Estimates for ideal, clean interfaces

ML-estimated r2SCAN+rVV10 predicts that rhombohedral B$_{13}$C$_{2}$(0001)/tetragonal MoO$_{2}$(100) has a work of interfacial separation of 4 J/m².

ML-estimated r2SCAN+rVV10 predicts that orthorhombic YF$_{3}$(010)/HfO$_{2}$(010) [Pbca] has a work of interfacial separation of 1.42 J/m².

ML-estimated r2SCAN+rVV10 predicts that hexagonal BaAg$_{5}$(0001)/orthorhombic Mo$_{2}$C(101) has a work of interfacial separation of 2.25 J/m².

ML-estimated r2SCAN+rVV10 gives cubic SrTl(110)/hexagonal Mg(0001) a work of interfacial separation of 1.17 J/m².

ML-estimated r2SCAN+rVV10 gives B2 TiTc(100)/cubic GaAs(100) (remark: this method failed a lab check: work of separation) a work of interfacial separation of 3.35 J/m².

ML-estimated r2SCAN+rVV10 gives orthorhombic CoGe$_{2}$(110)/orthorhombic Y$_{3}$Ge$_{4}$(001) a work of interfacial separation of 2.44 J/m².

ML-estimated r2SCAN+rVV10 gives P63/mmc Ti2GaN(0001) on I-42m NiSi3P4(102) (remark: this method failed a lab check: work of separation) a work of interfacial separation of 3.8 J/m².

ML-estimated r2SCAN+rVV10 gives Pb(001) in contact with CoSi$_{2}$(111) (fluorite type) (remark: this method has passed no lab check, and failed one on pairs that react) a work of separation (WoS) of 1.7 J/m².

ML-estimated r2SCAN+rVV10 predicts that tetragonal TmOI(001)/zinc-blende BeTe(110) has a work of interfacial separation of 0.19 J/m².

ML-estimated r2SCAN+rVV10 gives F-43m NiMnSb(111) on P63/mmc Nb2GaC(0001) a work of interfacial separation of 3.75 J/m².

ML-estimated r2SCAN+rVV10 predicts that Pt$_{3}$Sn(111) in contact with PdCoO$_{2}$(01−12) (delafossite type) (remark: this method has passed no lab check, and failed one on pairs that react) has a work of separation (WoS) of 1.85 J/m².

ML-estimated r2SCAN+rVV10 predicts that cubic ZrRh$_{3}$(110)/orthorhombic CaZrO$_{3}$(100) (remark: this method failed a lab check: work of separation) has a work of interfacial separation of 2.31 J/m².

ML-estimated r2SCAN+rVV10 predicts that hexagonal MnTe(0001)/trigonal MgI$_{2}$(0001) has a work of interfacial separation of 0.19 J/m².

ML-estimated r2SCAN+rVV10 gives cubic Nb$_{3}$Sn(110)/hexagonal BaAgP(10-10) (remark: this method failed a lab check: work of separation) a work of interfacial separation of 2.22 J/m².

ML-estimated r2SCAN+rVV10 predicts that trigonal Ta$_{2}$C(10-10)/trigonal BaMg$_{2}$As$_{2}$(0001) (remark: this method failed a lab check: work of separation) has a work of interfacial separation of 2.44 J/m².

ML-estimated r2SCAN+rVV10 predicts that tetragonal FePt(001)/orthorhombic SrRuO$_{3}$(010) has a work of interfacial separation of 4.69 J/m².

ML-estimated r2SCAN+rVV10 predicts that orthorhombic NdGaO$_{3}$(110)/hexagonal AlN(11-20) has a work of interfacial separation of 2.48 J/m².

ML-estimated r2SCAN+rVV10 predicts that Fd-3m YRh2(110) on P63/mmc Ti(0001) has a work of interfacial separation of 4.97 J/m².

ML-estimated r2SCAN+rVV10 gives orthorhombic NiGe(101)/tetragonal La$_{2}$O$_{2}$Te(103) (remark: this method failed a lab check: work of separation) a work of interfacial separation of 1.1 J/m².

ML-estimated r2SCAN+rVV10 gives B2 HoMg(100)/cubic CdS(110) (remark: this method failed a lab check: work of separation) a work of interfacial separation of 2.34 J/m².

ML-estimated r2SCAN+rVV10 gives ZnSiN2(010) covered by BaSnF6(10-10) a work of interfacial separation of 1.65 J/m².

ML-estimated r2SCAN+rVV10 predicts that monoclinic Pt$_{5}$Se$_{4}$(001)/MAX-phase Ti$_{2}$GaN(10-10) has a work of interfacial separation of 1.62 J/m².

ML-estimated r2SCAN+rVV10 predicts that C2221 Y3TaO7(010) on Cmc21 Rb2S3(010) has a work of interfacial separation of 1.02 J/m².

ML-estimated r2SCAN+rVV10 gives hexagonal Zr(10-11)/rock-salt InTe(110) a work of interfacial separation of 2.41 J/m².

ML-estimated r2SCAN+rVV10 gives cubic LaNi$_{2}$(100)/monoclinic HfZrO$_{4}$(001) [ferroelectric hafnia (100)] (remark: this method failed a lab check: work of separation) a work of interfacial separation of 2.13 J/m².

ML-estimated r2SCAN+rVV10 predicts that I4/m Ba2CaWO6(001) on I-42d CdGeAs2(100) has a work of interfacial separation of 1.28 J/m².

ML-estimated r2SCAN+rVV10 gives rhombohedral AlF$_{3}$(01-12)/rhombohedral KNdTe$_{2}$(10-14) a work of interfacial separation of 0.69 J/m².

ML-estimated r2SCAN+rVV10 predicts that double perovskite Ca$_{3}$WO$_{6}$(010)/fluorite CaF$_{2}$(110) has a work of interfacial separation of 1.18 J/m².

ML-estimated r2SCAN+rVV10 predicts that R-3 ZnSnF6(01-12) on R-3c PrAlO3(10-14) has a work of interfacial separation of 1.38 J/m².

ML-estimated r2SCAN+rVV10 predicts that tetragonal MoO$_{2}$(101)/trigonal La$_{2}$O$_{3}$(0001) (remark: this method failed a lab check: work of separation) has a work of interfacial separation of 1.74 J/m².

ML-estimated r2SCAN+rVV10 gives γ-Li$_{3}$PO$_{4}$(100)/zircon-type GdVO$_{4}$(110) a work of interfacial separation of 0.64 J/m².

ML-estimated r2SCAN+rVV10 predicts that hexagonal Zr(10-11)/orthorhombic BaZnOS(110) (remark: this method failed a lab check: work of separation) has a work of interfacial separation of 3.04 J/m².